Surrogate-model predictions

{"compound": "monoclinic zirconia", "space_group": "P2_1/c, #14", "system": "W–Ga defect pair (WZr–GaZr)", "method": "ML-HSE06 hybrid DFT", "pairing energy (Ga_Zr^{1-} + W_Zr^{1-} → (Ga_Zr-W_Zr)^{2-}, isolated defects minus complex) [eV]": -0.02}
{"compound": "HfO2", "space_group": "Pca21", "system": "Zr on Hf's site next to interstitial Li", "method": "estimated HSE06 hybrid DFT", "pairing energy (Zr_Hf^{0} + Li_i^{1+} → (Zr_Hf-Li_i)^{1+}, isolated defects minus complex) [eV]": 0.02}
{"compound": "beta-gallium oxide", "system": "K–Mg defect pair (K_i–Mg_Ga)", "method": "ML-estimated HSE06 hybrid DFT", "pairing energy (Mg_Ga^{1-} + K_i^{1+} → (Mg_Ga-K_i)^{0}, isolated defects minus complex) [eV]": 0.67}
{"compound": "rutile germanium dioxide", "system": "Zr–Mn defect pair (ZrGe–MnGe)", "method": "ML-estimated HSE06 hybrid DFT", "pairing energy (Mn_Ge^{2+} + Zr_Ge^{0} → (Mn_Ge-Zr_Ge)^{2+}, isolated defects minus complex) [eV]": 0.22}
{"compound": "zinc-blende SiGe", "space_group": "F-43m", "system": "Sc on Si's site next to interstitial H, an ordered alloy", "method": "estimated HSE06 hybrid DFT", "pairing energy (neutral defects, isolated defects minus complex) [eV]": 1.63}
{"compound": "bixbyite indium oxide", "system": "W–Ti defect pair (WIn–TiIn)", "method": "surrogate HSE06 hybrid DFT", "pairing energy (Ti_In^{1+} + W_In^{3+} + e⁻ → (Ti_In-W_In)^{3+}, isolated defects minus complex) [eV]": -0.51}
{"compound": "cubic gallium arsenide", "system": "Mn–Mn defect pair (Mn_i–Mn_i)", "method": "ML-HSE06 hybrid DFT", "pairing energy (Mn_i^{1+} + Mn_i^{1+} → (Mn_i-Mn_i)^{2+}, isolated defects minus complex) [eV]": 0.5}
{"compound": "magnesium oxide (MgO)", "space_group": "Fm-3m, #225", "system": "K–Ti defect pair (K_i–Ti_Mg)", "method": "ML-estimated HSE06 hybrid DFT", "pairing energy (neutral defects, isolated defects minus complex) [eV]": 0.47}
{"compound": "wurtzite BeO", "space_group": "P63mc", "system": "Ag on Be's site next to N on O's site", "method": "ML-predicted HSE06 hybrid DFT", "pairing energy (Ag_Be^{1-} + N_O^{1-} → (Ag_Be-N_O)^{2-}, isolated defects minus complex) [eV]": -0.73}
{"compound": "beta-silicon nitride", "space_group": "P6_3/m, #176", "system": "Ti–Ti defect pair (TiSi–TiSi)", "method": "estimated HSE06 hybrid DFT", "pairing energy (Ti_Si^{0} + Ti_Si^{0} → (Ti_Si-Ti_Si)^{0}, isolated defects minus complex) [eV]": 0.09}
{"compound": "wurtzite GaN", "space_group": "P63mc", "system": "Nb on Ga's site next to interstitial Li", "method": "estimated HSE06 hybrid DFT", "pairing energy (Nb_Ga^{1+} + Li_i^{1+} → (Nb_Ga-Li_i)^{2+}, isolated defects minus complex) [eV]": -0.29}
{"compound": "c-silicon", "system": "complex of vanadium at an interstitial site and N at an interstitial site", "method": "ML-HSE06 hybrid DFT", "pairing energy (N_i^{0} + vanadium_i^{1+} → (N_i-vanadium_i)^{1+}, isolated defects minus complex) [eV]": 2.13}
{"compound": "corundum (alumina)", "system": "Se–C defect pair (SeO–CO)", "method": "ML-HSE06 hybrid DFT", "pairing energy (neutral defects, isolated defects minus complex) [eV]": 1.3}
{"compound": "α-quartz SiO2", "space_group": "P3221", "system": "Ga on Si's site next to interstitial H", "method": "estimated HSE06 hybrid DFT", "pairing energy (Ga_Si^{1-} + H_i^{1-} → (Ga_Si-H_i)^{2-}, isolated defects minus complex) [eV]": -0.81}
{"compound": "h-BN", "space_group": "P63/mmc", "system": "F on N's site next to interstitial vanadium (V, which isn't a vacancy)", "method": "estimated HSE06 hybrid DFT", "pairing energy (F_N^{0} + vanadium_i^{1+} → (F_N-vanadium_i)^{1+}, isolated defects minus complex) [eV]": 2.18}
{"compound": "hexagonal lanthanum oxide", "system": "Fe–F defect pair (Fe_i–F_O)", "method": "ML-estimated HSE06 hybrid DFT", "pairing energy (F_O^{1+} + Fe_i^{1+} → (F_O-Fe_i)^{2+}, isolated defects minus complex) [eV]": -0.11}
{"compound": "rhombohedral lanthanum aluminate", "space_group": "R-3c, #167", "system": "Ag–Ag defect pair (AgLa–AgLa)", "method": "surrogate HSE06 hybrid DFT", "pairing energy (Ag_La^{1-} + Ag_La^{1-} → (Ag_La-Ag_La)^{2-}, isolated defects minus complex) [eV]": 0.6}
{"compound": "IGZO (InGaZnO4)", "space_group": "P2/m, #10", "system": "Sc–Mg defect pair (ScZn–MgIn), ordered alloy structure", "method": "estimated HSE06 hybrid DFT", "pairing energy (neutral defects, isolated defects minus complex) [eV]": 2.89}
{"compound": "B4 zinc oxide", "system": "Li–Sc defect pair (Li_i–Sc_Zn)", "method": "ML-estimated HSE06 hybrid DFT", "pairing energy (neutral defects, isolated defects minus complex) [eV]": -0.5}
{"compound": "4H-SiC", "space_group": "P63mc", "system": "S on C's site next to Zr on Si's site", "method": "estimated HSE06 hybrid DFT", "pairing energy (S_C^{0} + Zr_Si^{0} → (S_C-Zr_Si)^{0}, isolated defects minus complex) [eV]": 1.26}
{"compound": "cubic boron arsenide", "system": "vacancy–Mo defect pair (VB–MoB)", "method": "ML-estimated HSE06 hybrid DFT", "pairing energy (Mo_B^{0} + V_B^{2-} → (Mo_B-V_B)^{2-}, isolated defects minus complex) [eV]": 1.75}
{"compound": "diamond-cubic germanium", "space_group": "Fd-3m, #227", "system": "Cl–Te defect pair (Cl_i–Te_Ge)", "method": "ML-predicted HSE06 hybrid DFT", "pairing energy (Fermi energy at the valence band edge, isolated defects minus complex) [eV]": -0.48}
{"compound": "ZrSiO4", "space_group": "I41/amd", "system": "Nb on Zr's site next to a vacancy of O", "method": "ML-HSE06 hybrid DFT", "pairing energy (Nb_Zr^{1+} + V_O^{0} → (Nb_Zr-V_O)^{1+}, isolated defects minus complex) [eV]": 0.49}
{"compound": "cubic diamond (carbon)", "system": "Cu–Ge defect pair (Cu_i–Ge_C)", "method": "ML-estimated HSE06 hybrid DFT", "pairing energy (Ge_C^{0} + Cu_i^{1-} → (Ge_C-Cu_i)^{1-}, isolated defects minus complex) [eV]": 0.49}